Estimated by a model fitted to DFT

Q: What does ML-HSE06 give for the nearest-neighbour pair of the I-on-O substitution and Nb at a site normally held by Si in α-quartz SiO2?
A: The association energy for I_O(0) + Nb_Si(0) → I_O–Nb_Si(0) is 2.43 eV.

Q: What does surrogate HSE06 give for the H_i-Ni_i pair in wurtzite GaN [P63mc]?
A: The binding energy associated with H_i(+1) + Ni_i(0) → H_i–Ni_i(+1) is 0.53 eV.

Task: estimate the ML-estimated HSE06 result for a nearest-neighbor pair of Zn on the Ga site and F on the As site in zinc-blende GaAs [F-43m].
Answer: binding energy (Fermi level at the valence band's top) 1.11 eV

Task: estimate the ML-estimated HSE06 result for Na at an interstitial site directly beside In substituting for Ce in fluorite CeO2.
Answer: binding energy for all-neutral constituents 3.47 eV

Task: estimate the ML-predicted HSE06 result for the H_i defect immediately neighbouring the K_Zn substitutional defect in zinc-blende ZnSe [F-43m].
Answer: energy gain upon K_Zn(-1) + H_i(-1) → K_Zn–H_i(-2) -0.27 eV

Task: estimate the surrogate HSE06 result for the Sr_Zr-Ni_i pair in monoclinic ZrO2.
Answer: complex binding energy with E_F at the conduction band's bottom 0.17 eV

Task: estimate the estimated HSE06 result for N substituting for O next to S replacing an O atom in bixbyite In2O3.
Answer: binding energy associated with N_O(+1) + S_O(+2) → N_O–S_O(+3) 1.53 eV

Q: What does ML-predicted HSE06 give for the Ga_N-Ta_Al complex in wurtzite AlN?
A: The energy gain upon Ga_N(+2) + Ta_Al(+2) → Ga_N–Ta_Al(+4) is -0.93 eV.

Task: estimate the ML-estimated HSE06 result for one W atom in place of a host Zr atom and Ge at a site normally held by Hf side by side in HfZrO4 [Pc] (an ordered alloy).
Answer: stabilization energy of the pair in Ge_Hf(-2) + W_Zr(0) → Ge_Hf–W_Zr(-2) 0.15 eV

Task: estimate the estimated HSE06 result for the nearest-neighbour configuration of a single P atom replacing N and substitutional C on the N site in β-Si3N4.
Answer: binding energy (positive if they attract) (C_N(-1) + P_N(0) → C_N–P_N(-1)) 0.12 eV

Task: estimate the estimated HSE06 result for Fe on Y's site next to Si on O's site in cubic Y2O3 [Ia-3].
Answer: binding energy (positive if they attract) (Fe_Y(0) + Si_O(0) → Fe_Y–Si_O(0)) 2.35 eV

Task: estimate the estimated HSE06 result for a complex of substitutional gallium on the silicon sublattice and zinc on the zirconium site in ZrSiO4 [I41/amd].
Answer: binding energy (positive if they attract) (Ga_Si(-1) + Zn_Zr(-1) → Ga_Si–Zn_Zr(-2)) 0.06 eV

Q: What does ML-estimated HSE06 give for Li at a site normally held by Mo in the first coordination shell of substitutional Ge on the Mo site in bulk 2H-MoS2?
A: The energy released by the reaction Ge_Mo(-1) + Li_Mo(-1) → Ge_Mo–Li_Mo(-2) is 0.48 eV.

Task: estimate the ML-HSE06 result for the C-on-O substitution adjacent to the C-on-O substitution in alpha-SnO [P4/nmm].
Answer: complex binding energy with E_F at the valence band's top 1.77 eV

Q: What does ML-estimated HSE06 give for the Ni_i defect immediately neighbouring a vacancy left by a missing W atom in 2H-WSe2 [P63/mmc]?
A: The neutral complex dissociation energy is 1.66 eV.

Q: What does estimated HSE06 give for the V_W defect paired with substitutional Sr on the W site at nearest-neighbour distance in bulk 2H-WS2?
A: The neutral-state association energy is 2.83 eV.

Q: What does estimated HSE06 give for an extra, interstitial H atom paired with a Li interstitial in m-HfO2?
A: The binding energy (positive if they attract) (H_i(-1) + Li_i(-1) → H_i–Li_i(-2)) is 0.06 eV.

Q: What does ML-HSE06 give for Ti substituting for Si paired with a Zr_Si substitution in HfSiO4 [I41/amd]?
A: The pair binding energy (Ti_Si(-2) + Zr_Si(0) → Ti_Si–Zr_Si(-2)) is 0.42 eV.

Q: What does ML-estimated HSE06 give for a nearest-neighbor pair of substitutional titanium on the zinc sublattice and substitutional boron on the indium sublattice in crystalline InGaZnO4, with Ga and Zn ordered in rows?
A: The complex binding energy with E_F at the conduction band's bottom is 0.28 eV.

Task: estimate the ML-predicted HSE06 result for the P_Ti-P_Ti pair in anatase TiO2 [I41/amd].
Answer: reaction energy gain for P_Ti(-1) + P_Ti(+1) → P_Ti–P_Ti(0) 0.65 eV

Q: What does ML-estimated HSE06 give for a single Fe interstitial in the first coordination shell of an interstitial Li atom in monoclinic Ga2O3?
A: The neutral-state association energy is 0.19 eV.

Q: What does ML-HSE06 give for a P_Te substitution beside F in place of one Te atom in zinc-blende CdTe?
A: The complex binding energy for total charge 0 is 0.44 eV.

Q: What does estimated HSE06 give for the B-on-C substitution with Cl at a site normally held by Si as its nearest neighbour in 4H-SiC?
A: The fixed-charge binding energy for B_C(-1) + Cl_Si(-1) → B_C–Cl_Si(-2) is 0.72 eV.

Task: estimate the surrogate HSE06 result for zinc replacing a calcium atom paired with a Mn_i interstitial in cubic CaF2.
Answer: pair binding energy at total charge +3 0.95 eV

Q: What does surrogate HSE06 give for Si on B's site next to interstitial F in bulk hexagonal BN?
A: The binding energy (positive if they attract) (Si_B(+1) + F_i(-1) → Si_B–F_i(0)) is 2.04 eV.

Task: estimate the ML-HSE06 result for Si at a La site next to substitutional Ti on the Al sublattice in rhombohedral perovskite LaAlO3.
Answer: neutral complex dissociation energy 0.57 eV

Task: estimate the ML-predicted HSE06 result for O on Sb's site next to Si on Sb's site in zinc-blende GaSb.
Answer: pair binding energy at total charge -2 -0.08 eV

Task: estimate the estimated HSE06 result for Ta at a site normally held by Ge and substitutional Cu on the Ge site on neighbouring sites in rutile GeO2.
Answer: binding energy with the Fermi level at the conduction band's bottom 1.64 eV

Task: estimate the surrogate HSE06 result for interstitial nitrogen beside strontium replacing an indium atom in zinc-blende InP.
Answer: reaction energy gain for Sr_In(-1) + N_i(+1) → Sr_In–N_i(0) 0.82 eV

Task: estimate the estimated HSE06 result for Li on Al's site next to a vacancy of O in alpha-Al2O3 [R-3c].
Answer: binding energy with pair and constituents neutral 7.49 eV

Q: What does ML-estimated hybrid DFT (HSE06) give for substitutional nitrogen on the arsenic site next to interstitial vanadium in zinc-blende AlAs [F4̄3m]?
A: The binding energy (positive if they attract) (Fermi level at mid-gap) is 0.38 eV.

Q: What does estimated HSE06 give for a Cu_i interstitial paired with interstitial nitrogen in zinc-blende SiGe [F-43m] (an ordered alloy)?
A: The E_B (neutral) is 1.59 eV.